A fitted model's guesses for known or invented materials (not calculations).

| formula | space group | system | method | remark | result |
|---|---|---|---|---|---|
| interface between Au3W and a-SiO2 | - | - | ML-r2SCAN | a learned potential made the glass | W_sep (unrelaxed) 0.11 J/m^2 |
| interface between largely disordered W3Ba and a-Al2O3, interfacial oxygen 4.5 nm⁻² | - | - | ML-r2SCAN | a learned potential made the glass; this method failed a lab check | WF_eff 3.04 eV |
| MnRhGa | P3m1 | - | ML-r2SCAN, quasi-harmonic to first order | - | mean linear thermal expansion coefficient at 300 K from r2SCAN 12.8 10⁻⁶/K |
| gallium phosphide GaP | F-43m, #216 | (100) surface plane, from the bulk band edges | ML-HSE06 | - | ionization potential (IP) 5.29 eV |
| amorphous SiO2/HfO2 gate stack with 75% Pt–25% Dy oxide dipole layer | - | - | ML-r2SCAN | a learned potential made the glass; this method failed a lab check; the HfO2 is largely crystalline | ΔVth -0.400 V |
| Co impurity in Ti at T = 750 K | - | - | ML-r2SCAN | - | Gibbs energy of GB segregation -0.66 eV |
| LaYThPaAs2N2 | C2 | - | ML-r2SCAN | - | estimated electronic band gap 0.00 eV |
| Na3La2PuSe6 | C2/m | (001) surface, from the bulk band edges | ML-HSE06 | - | ionization potential (IP) 4.00 eV |
| MoB | I41/amd | - | ML-r2SCAN | without LO-TO splitting | highest Γ-point phonon frequency 664 cm^-1 |
| rubidium vanadium molybdenum oxide RbVMoO6 | Pnma, #62 | (100) surface plane | ML-r2SCAN | - | ionization potential (IP) 6.69 eV |
| barium nickel oxide Ba5NiO2 | C2/m, #12 | - | ML-r2SCAN | - | compression modulus 13.8 GPa |
| AsBaNaSe3 | P-3, #147 | - | ML-r2SCAN | - | E_f -1.23 eV/atom |
| Zr in Ni at 850 K | - | - | ML-r2SCAN | - | Gibbs energy of GB segregation -1.11 eV |
| Co14GeMn7Mo2N11Ru7 | C2, #5 | - | ML-r2SCAN | - | estimated electronic band gap 0.00 eV |
| interface of BaSnxTi1−xO3 (x = 0.25) with KNbO3, pseudomorphic on SrZr0.5Ti0.5O3(001) | - | - | an ML model of a dielectric-dependent hybrid + spin-orbit coupling | this method failed a lab check | ΔEv (BaSn0.25Ti0.75O3 relative to KNbO3) -0.18 eV |
| cadmium niobium tungsten oxide Cd4Nb2WO12 | R3m, #160 | - | ML-HSE06 with spin-orbit coupling where it matters, over all directions | - | CBM effective mass 0.77 m0 |